# Values estimated by a neural network for materials that may not exist

| formula | space group | method | ε$_2$ at 2 eV excluding the intraband (Drude) term |
|---|---|---|---|
| Y8Te | I4/mmm | ML-r2SCAN | 15.4 |
| Ga$_4$PtCu | #123 | ML-r2SCAN | 10.4 |
| Cu2Nb4ZnIn | R-3m | ML-r2SCAN | 23.6 |
| PtHgTa$_2$ | #38 | ML-r2SCAN | 22.5 |
| RuNb$_8$ | #139 | ML-r2SCAN | 27.6 |
| Ag$_2$BaTlTe$_4$ | #107 | ML-r2SCAN+rVV10 | 4.66 |
| ScWSi2 | Amm2 | ML-r2SCAN | 18.6 |
| Ga$_8$V | #139 | ML-r2SCAN | 39.9 |
| Al$_{10}$V$_3$Te$_2$Rh$_{15}$ | #42 | ML-r2SCAN | 22.3 |
| SnZr$_4$Ni$_3$Ca$_2$ | #115 | ML-r2SCAN | 17.4 |
| Au$_4$Pd$_2$Bi$_3$Ga$_{24}$ | #47 | ML-r2SCAN | 31.4 |
| Sn$_5$In$_2$Ag$_4$ | #71 | ML-r2SCAN | 20.3 |